Task: estimate the ML-r2SCAN with HSE06 band edges result for a N atom occupying a S lattice site (N_S) in Ag2Hg2S5Si (P-4) (remark: further charges may be stable).
Answer: trap level Et − Ev (0/−1) 0.37 eV